Output of a DFT surrogate for materials that may not exist (not calculations)

Task: estimate the ML-DFT-HSE06 result for a Pr_P center in tetragonal AcZn2PN4 [I-42m, no. 121] (remark: further charges may be stable; 4f levels left out).
Answer: (+1/0) donor level above the valence band 0.6 eV

Task: estimate the ML-DD-RSH-CAM result for Li on Mg's site in MgGa2O4 [Imma] (remark: further charges may be stable).
Answer: (0/−1) acceptor level above the valence band 2.3 eV

Q: What does ML-DFT-r2SCAN give for a (100)-oriented surface of monoclinic Zn6Ga5Al [C2/m, no. 12]?
A: The WF is 4.3 eV.

Q: What does ML-DFT-r2SCAN give for orthorhombic Li2GaNbO6 [Imma, no. 74]?
A: The predicted band gap is 2.1 eV.